orthorhombic Cl1 Co2 F1 Te2 [Pmm2, No. 25] / ML-r²SCAN+rVV10 / energy of formation: -0.67 eV per atom
rhombohedral N4 Si2 Zr1 [R3̄m, No. 166] / ML-HSE06+D3 / energy of formation: -1.30 eV per atom
hexagonal Ir1 Sb1 Tb1 [P6₃/mmc, No. 194] / ML-r2SCAN / energy of formation: -0.92 eV per atom
orthorhombic Ni6 Pt1 Sr6 Zn2 [Amm2, No. 38] / ML-r2SCAN / energy of formation: -0.17 eV per atom